Approximate values from a learned model (not calculations):

With ML-r²SCAN, quasi-harmonic to first order, we obtain for Y11Mg9Pd4 in Cmmm an αV/3 at 300 K (r2SCAN) of 13 ×10⁻⁶ K⁻¹.
With ML-r²SCAN+rVV10, we obtain for glassy MgBON (40.1 at.% Mg, 13.4 at.% B, 19.1 at.% O and 27.4 at.% N) (remark: a learned potential made the glass) a material density of 2.6 g/cc.
With ML-r2SCAN, we obtain for ThTaN3 in R3c a shear modulus of 82 GPa.
With ML-r²SCAN+rVV10 on a learned potential's paths, we obtain for Te vacancy (v(Te)) diffusion in Pd5Te6 in P-3m1 (path: the easiest) a diffusion barrier of 0.9 eV.
Calculations on Ca2Au4Ga3Ge in P-4m2 with ML-r2SCAN yield a bulk modulus K of 85 GPa.
With ML-r2SCAN, we obtain for SnTeO4 in P213 an εs of 13.
Calculations on bilayer Cu3S2O6Br2 with ML-r²SCAN+rVV10 (remark: this method failed a lab check) yield a reversible work of separation per unit interface area of 0.25 J/m^2.
With ML-HSE06+SOC, we obtain for In0.25Al0.75As0.4375Sb0.5625/In0.8125Al0.1875As0.3125Sb0.6875 (substrate: GaSb(001)) (remark: this method failed a lab check) a conduction band discontinuity ΔEc (positive if higher in In0.8125Al0.1875As0.3125Sb0.6875) of -0.6 eV.
Calculations on a stack of two NiAsS3 monolayers with ML-r²SCAN+rVV10 (remark: this method failed a lab check) yield a reversible work of separation per unit interface area of 0.30 J/m^2.
With ML-r2SCAN, we obtain for the (110) surface of AlBP2 in I-42d a valence band maximum below the vacuum level of 5.7 eV.
With ML-r2SCAN, we obtain for a (210)-oriented surface of Ba4Fe3Si20 in P-43n a surface energy σ of 1.0 J/m^2.
Calculations on a (110)-oriented surface of Ta5ReSi12 in C2 with an ML model of the study of adsorption in HSE06 (starting from r²SCAN's structures) yield an E_ads(H) from HSE06 of -0.5 eV.
Calculations on Pt in dilute solid solution in bcc V with ML-r2SCAN yield a heat of solution with respect to the pure elemental solute of -2.3 eV.
With ML-r2SCAN, we obtain for a neutral missing N atom in TmWN3 in Pc (N-rich) a defect formation energy of 2.2 eV.
Calculations on glassy tin gallium titanium indium oxide (Ga/(Sn+Ga+Ti+In) = 0.24, Ti/(Sn+Ga+Ti+In) = 0.07, In/(Sn+Ga+Ti+In) = 0.06) with ML-r²SCAN+rVV10 (remark: a learned potential made the glass) yield a formation energy relative to the pure elements of -1.9 eV atom⁻¹.
Calculations on glassy silicon niobium yttrium oxide (Nb/(Si+Nb+Y) = 0.41, Y/(Si+Nb+Y) = 0.18) with ML-r²SCAN+rVV10 (remark: a learned potential made the glass) yield a formation energy relative to the pure elements of -3.1 eV atom⁻¹.
With ML-r²SCAN+rVV10, we obtain for trigonal Sb2Te(0001) grown on triclinic HfZrO4(001) [baddeleyite (001)] (remark: this method failed a lab check) a work of separation (WoS) of 0.4 J/m^2.
Calculations on La3Ru2(CN)2N in I4/mmm with ML-r2SCAN yield a bulk modulus K of 180 GPa.
With ML-r2SCAN, we obtain for a (10-10)-oriented surface of Ac2Si3O9 in P-3c1 a valence band maximum below the vacuum level of 6.1 eV.
With an ML model of the study of adsorption in HSE06 (starting from r²SCAN+rVV10's structures), we obtain for a (131)-oriented surface of La5Nb5Co3Rh2 in Cmce a CO adsorption energy (HSE06) of -2.9 eV.
Calculations on a (0001)-oriented surface of Ho2O2Se in P-3m1 (from the bulk band edges) with ML-HSE06 (remark: 4f levels left out) yield a valence band maximum below the vacuum level of 5.1 eV.
Calculations on Hf5Si3 on Si(111), with segregated B with ML-r²SCAN with HSE06 band edges (remark: this method failed a lab check) yield a Schottky barrier Φn of 0.5 eV.
Calculations on AlGeTe in R-3m (at 300 K) with ML-r²SCAN+rVV10 yield a lattice contribution to thermal conductivity in the isotopically pure limit of 21 W/(m K).
With ML-HSE06, we obtain for LiCdTiVO6 in Pc an optical permittivity ε_opt of 5.2.
Calculations on the PtTe2/1L-SnS2 contact with ML-r²SCAN+rVV10 yield an unrelaxed work of adhesion of 0.3 J/m^2.
With ML-r2SCAN, we obtain for a (110)-oriented surface of Na4Al3Si3O12(OCN) in Ccc2 a surface energy σ of 1.1 J/m^2.
Calculations on LaCoO3 in R-3c with ML-r²SCANh (remark: without LO-TO splitting) yield a highest Γ-point phonon frequency of 687 cm^-1.
Calculations on an Ag(001)/rutile-type RuO2(101) stack with ML-r²SCAN+rVV10 (remark: this method failed a lab check) yield an interfacial cleavage energy of 1.4 J/m^2.
Calculations on La replacing Pb in Pb3SnO5 in P21 with ML-r²SCAN with HSE06 band edges (remark: further charges may be stable) yield a trap level Et − Ev (+1/0) of 2.9 eV.
With ML-r²SCAN+D3, we obtain for glassy Se-As-Ge-Ga (28 at.% As, 12 at.% Ge and 8 at.% Ga, balance Se) (remark: a learned potential made the glass) an energy of formation (E_form) of -0.2 eV atom⁻¹.
With an ML model of a dielectric-dependent hybrid+SOC, we obtain for Ba0.5Sr0.5TiO3/PbHfO3 (substrate: K0.5Ag0.5TaO3(001)) (remark: this method failed a lab check) a conduction band discontinuity ΔEc (positive if higher in PbHfO3) of 0.3 eV.
With ML-r²SCANh, we obtain for MgZn7S8 in F-43m (remark: without LO-TO splitting) a highest Γ-point phonon frequency of 370 cm^-1.